Values estimated by a neural network for real and hypothetical materials (not first-principles results):

| Formula | Symmetry | Method | Remark | Result |
|---|---|---|---|---|
| Rh4In3Ga (110) | Im-3m, cubic | ML-RPBE | - | adsorption energy of H by RPBE -0.25 eV |
| YRuVSi2 | R3, rhombohedral | ML-r2SCAN | - | plasma frequency 1.61 eV |
| Ca4Ni3O10 | P21/c, monoclinic | ML-r2SCAN | - | mean electron mass 2.53 electron masses |
| Ga4SnSb2Te | I-42m | ML-r²SCAN+rVV10 | - | mean lattice thermal conductivity with one isotope of each element at 300 K by the Boltzmann equation in r2SCAN 14.5 W/(m K) |
| LaYIr4 (311) | F-43m, cubic | ML-r2SCAN | - | surface energy 1.89 J/m² |
| IrSn2/Ga2AsP(001) metal-semiconductor junction | - | ML-r2SCAN | - | interface energy 1.02 J/m² |
| K2NaTe2I | P63/mmc, hexagonal | ML-r²SCAN+rVV10 | - | shear modulus 7.9 GPa |
| amorphous Nb2O5-La2O3-SiO2 (molar ratio 66.4:20.6:13.1) | - | ML-r²SCAN+rVV10 | a learned potential made the glass | formation energy -3.08 eV/atom |